Machine-learning estimates, not calculations

We ran ML-estimated HSE06 on the Sn_Al-C_i complex in α-Al2O3 (R-3c) and found that its binding energy (positive if they attract) (Sn_Al(+1) + C_i(+1) → Sn_Al–C_i(+2)) is -0.24 eV.